According to ML-r2SCAN meta-GGA, tetragonal La6 Mg5 Zn1 [I4_1/amd] has a plasma energy of 2.40 eV.

At the ML-r2SCAN meta-GGA level, monoclinic Ba3 Ga2 In2 [C2/m] shows a plasma energy of 2.44 eV.

At the ML-r2SCAN meta-GGA level, monoclinic Ag2 Cu4 In5 [C2/m] shows a plasma energy of 6.02 eV.

At the ML-r2SCAN meta-GGA level, orthorhombic P3 Rh6 Sr4 Y2 [Fmm2] shows a plasma energy of 2.49 eV.

At the ML-r2SCAN meta-GGA level, orthorhombic Al8 Gd1 Lu3 [P2_12_12] shows a r2SCAN plasma frequency of 3.55 eV.

According to ML-r2SCAN meta-GGA, monoclinic Co1 Mo2 Ni6 [C2/m] has a plasma energy of 2.68 eV.

At the ML-r2SCAN meta-GGA level, monoclinic As4 Rh4 Ti3 [Pm] shows a plasma energy of 1.86 eV.

At the ML-r2SCAN meta-GGA level, orthorhombic Ca1 Ir2 Mn5 [Immm] shows a plasma energy of 2.68 eV.

At the ML-r2SCAN meta-GGA level, hexagonal Ag12 In1 Zn3 [P-62m] shows a plasma energy of 7.30 eV.

According to ML-r2SCAN meta-GGA, tetragonal Au1 O4 Zn8 [P4_2/mcm] has a plasma energy of 3.40 eV.

At the ML-r2SCAN meta-GGA level, monoclinic La3 Ni1 Pd1 [P2_1/m] shows a plasma energy of 2.31 eV.

At the ML-r2SCAN meta-GGA level, hexagonal B16 Ca1 Pu3 Tc4 [P-6m2] shows a plasma energy of 1.46 eV.

At the ML-r2SCAN meta-GGA level, tetragonal Al2 Co5 Si1 [I4/mmm] shows a plasma energy of 4.92 eV.

According to ML-r2SCAN meta-GGA, cubic Mn4 Mo1 Pt1 [F-43m] has a plasma energy of 2.06 eV.

At the ML-r2SCAN meta-GGA level, monoclinic Ir6 Ru2 V1 [C2/m] shows a plasma energy of 5.05 eV.

At the ML-r2SCAN meta-GGA level, Zr2Co2Ga3Al7 [I4mm] shows a plasma energy of 2.86 eV.